Estimated by a model fitted to DFT

| Crystal | Symmetry | System | Functional | Migration barrier [eV] |
|---|---|---|---|---|
| corundum alumina | - | Cr hopping between interstitial positions, +2 charge state | ML-estimated DFT-HSE06 | 3.7 |
| silicon | - | V_Si-mediated Ga_Si diffusion, -2 charge state | ML-estimated DFT-r2SCAN | 1.21 |
| gallium arsenide | - | Te hopping between interstitial positions, neutral | ML-predicted DFT-r2SCAN | 1 |
| bulk 2H-molybdenum disulfide | - | Nb hopping between interstitial positions, +2 charge state | surrogate DFT-r2SCAN | 1.5 |
| SiC | P63mc | W migration by the vacancy mechanism, 4H, on Si's site, paired with a vacancy of Si, charge +1 | ML-DFT-HSE06 | 5.82 |
| tetragonal zirconia | - | Co hopping between interstitial positions, +1 charge state | ML-predicted DFT-HSE06 | 1.93 |
| orthorhombic nickel monosilicide | - | V_Si-mediated Pt_Si diffusion | ML-estimated DFT-r2SCAN | 1.8 |
| ZrSiO4 | I41/amd | Sb migration by the interstitial mechanism, zircon-type, charge +1 | ML-predicted DFT-r2SCAN | 0.49 |
| GaP | F-43m | Na migration by the interstitial mechanism, zinc-blende, charge +1 | surrogate DFT-HSE06 | 1.04 |
| tetragonal tin monoxide | - | Bi hopping between interstitial positions, -1 charge state | estimated DFT-r2SCAN | 0.75 |
| polar orthorhombic hafnium oxide | - | vanadium hopping between interstitial positions, +3 charge state | ML-estimated DFT-r2SCAN | 2.55 |
| BeO | P63mc | Au migration by the interstitial mechanism, wurtzite, charge 0 | estimated DFT-r2SCAN | 0.75 |